1. Ca2In on In2AsP(001): ML-r2SCAN with HSE06 band edges (remark: this method failed a lab check) Φ_Bn -0.41 eV
2. PdSiU (space group Cmcm): ML-r²SCAN incompressibility 115 GPa
3. a-Ge5S73Sb22: ML-r²SCAN (remark: a learned potential made the glass) static dielectric constant ε_0 12.3
4. Ag6O14Rb24Sr5 (space group P321), (10-10) facet: ML-r2SCAN+rVV10 vacuum work function 1.99 eV
5. KSbO3-type Bi3O11Ru3, (100) facet: ML-r²SCAN surface formation energy 1.01 J/m^2
6. Pb(001) on LiAlO2(100) (γ-LiAlO2 structure): ML-r2SCAN+rVV10 with HSE06 band edges Φ_Bn 2.40 eV
7. film of Pd (111) on Bi2O3 (−101) (bismite structure): ML-r2SCAN+rVV10 (remark: this method failed a lab check) work of separation (WoS) 1.14 J/m^2
8. HInSe2 (space group Cc): ML-r²SCAN (remark: without LO-TO splitting) highest phonon wavenumber at q = 0 (without LO–TO splitting) 2009 cm^-1
9. Y0.5Bi0.5InO3/Ba0.5Pb0.5HfO3 on PbSn0.5Ti0.5O3(001): an ML model of a dielectric-dependent hybrid + SOC (remark: this method failed a lab check) conduction band step from Y0.5Bi0.5InO3 to Ba0.5Pb0.5HfO3 -0.40 eV
10. AsHgMoPSe2 (space group P3m1), neutral Mo vacancy (V_Mo), Mo-rich: ML-r2SCAN+rVV10 formation energy 4.65 eV
11. Al0.125Ga0.875N/In0.3125Al0.6875N on In0.125Ga0.875N(0001): ML-HSE06 + SOC (remark: this method failed a lab check) valence band step from In0.3125Al0.6875N to Al0.125Ga0.875N 0.04 eV
12. Ba2LaO6Os (space group Fm-3m): ML-r²SCAN ε_inf 5.30
13. film of CuAu (101) on NaF (110) (rock salt structure): ML-r2SCAN+rVV10 (remark: this method failed a lab check) work of separation (WoS) 0.55 J/m^2
14. a-Si0.39W0.27Hf0.24Zn0.1O2.17: ML-r2SCAN+rVV10 (remark: a learned potential made the glass) formation energy per atom (E_form) -2.77 eV/atom
15. CLiN3Ti3 (space group Pmmm), neutral Li vacancy (V_Li), Li-rich: ML-r²SCAN formation energy 1.76 eV
16. AsMgPSi (space group Cc), Al atom occupying a Mg lattice site (Al_Mg), in the growth that favours it most: ML-r2SCAN with HSE06 band edges (remark: further charges may be stable) formation energy for E_F in the middle of the band gap 0.33 eV
17. B3GaP4 (space group I-42m): ML-DD-r2SCANH with spin-orbit coupling predicted energy gap 1.59 eV
18. Al0.4375Ga0.5625N/Mg0.3125Zn0.6875O on GaN(0001): ML-HSE06 + SOC (remark: this method failed a lab check) valence band step from Mg0.3125Zn0.6875O to Al0.4375Ga0.5625N -0.09 eV
19. Pd3P/Si (111) metal-semiconductor junction: ML-r²SCAN γ_int -0.13 J/m^2
20. Ba30MnO32Zn (space group P4/mmm): ML-r2SCAN+U conduction-band effective mass 0.66 mₑ
21. GeNb2S8Zn (space group P2), (101) facet: an ML model of the study of adsorption in HSE06 (starting from r2SCAN's structures) ΔE_ads(OH) at the HSE06 level 0.71 eV
22. Al14P16Zn (space group Pca21): ML-r²SCAN (remark: without LO-TO splitting) highest phonon wavenumber at q = 0 (without LO–TO splitting) 483 cm^-1
23. LaN (100) covered by PrOCl (001): ML-r2SCAN+rVV10 (remark: this method failed a lab check) work of interfacial separation 0.40 J/m^2
24. LaNi3/F-terminated diamond (111) metal-semiconductor junction: ML-r2SCAN with HSE06 band edges (remark: this method failed a lab check) Φ_Bn 0.48 eV